CdF2(111) deposited on Al5C3N(0001) by ML-r2SCAN+rVV10 (remark: this method failed a lab check) -> separation work 0.94 J/m^2